Estimates from a network trained on simulations for real and hypothetical materials (not calculations)

Hg$_{0.375}$Zn$_{0.625}$Te/Zn$_{0.0625}$Cd$_{0.9375}$Te heterojunction on a (001) MgTe substrate
functional: ML-HSE06 with spin–orbit coupling
remark: this method failed a lab check
electron barrier from the first layer into the second: 0.26 eV

AlAs0.25Sb0.75/Al0.125Ga0.875Sb on In0.5Al0.5As(001)
functional: ML-HSE06 with spin–orbit coupling
remark: this method failed a lab check
electron barrier from the first layer into the second: 0.08 eV

Al$_{0.9375}$Ga$_{0.0625}$N/In$_{0.1875}$Al$_{0.375}$Ga$_{0.4375}$N heterojunction on a (0001) GaN substrate
functional: ML-HSE06 with spin–orbit coupling
remark: this method failed a lab check
electron barrier from the first layer into the second: -1.33 eV

In$_{0.125}$Al$_{0.25}$Ga$_{0.625}$Sb/Al$_{0.625}$Ga$_{0.375}$Sb heterojunction on a (001) AlSb substrate
functional: ML-HSE06 with spin–orbit coupling
remark: this method failed a lab check
electron barrier from the first layer into the second: 0.33 eV